| Crystal | Theory | Remark | Result |
|---|---|---|---|
| double-layer LuOCl | ML-r²SCAN+rVV10 | this method failed a lab check | interfacial work of separation 0.295 J/m^2 |
| crystalline AlTc on amorphous ZrO2 | ML-r2SCAN | a learned potential made the glass | rigid work of separation 2.59 J/m^2 |